ML estimates.

We ran an ML model of the study of adsorption in HSE06 (starting from r2SCAN+rVV10's structures) on the (100) facet of CaY3O2N2 [C2/m] and found that its Ead of O using HSE06 is -1.1 eV.
When Mg2Rh2Ca [Immm] is calculated with ML-DFT-r2SCAN, the modulus of elasticity in shear is 33 GPa.
When a neutral O vacancy in Ca2Fe2O5 [P-3m1] (O-rich) is calculated with ML-r2SCAN+U, the ΔEf is 3.8 eV.
We ran ML-r2SCAN and r2SCAN+rVV10 on SrKBr3 [Pnma] and found that its static εr is 6.4.
When the (010) surface of Si5AgC2F14 [Pc] is calculated with ML-DFT-r2SCAN, the ionization potential is 7.8 eV.
When a ZnxCd1−xS (x = 0.5)/Zn0.5625Cd0.1875Mg0.25S0.3125Se0.6875 heterostructure on GaAs(110) is calculated with ML-HSE06 + spin-orbit coupling (remark: this method failed a lab check), the valence band offset (first layer relative to the second layer) is -0.3 eV.
When the point defect Si_Sb in BeSiSb2 [Pna21] is calculated with ML-r2SCAN with HSE06 band edges (remark: further charges may be stable), the (0/-1) CTL above the VBM is 0.0 eV.
We ran ML-DFT-r2SCAN on GdBiCu2O2Se2 [P4mm] and found that its CBM effective mass is 0.20 m_e.
When Sr2Zn5Ga2Ir2Au2 [P-3] is calculated with ML-DFT-r2SCAN, the modulus of elasticity in shear is 23 GPa.
We ran ML-DFT-r2SCAN on Mg3PdV [P3m1] and found that its bulk modulus B is 66 GPa.
We ran ML-r2SCAN+rVV10 on the (100) facet of BiRuF7 [P212121] and found that its ionization potential is 7.6 eV.
We ran ML-r2SCAN+rVV10 with HSE06 band edges on the La2O3 (0001)–CuAu (101) interface and found that its electron Schottky barrier is 2.7 eV.